Surrogate-model predictions

Within surrogate HSE06, In on Al's site next to Mg on Al's site in α-Al2O3 (space group R-3c) (remark: shallow levels aren't counted) is found to have a ε(+1/0) above the valence band maximum of 0.3 eV.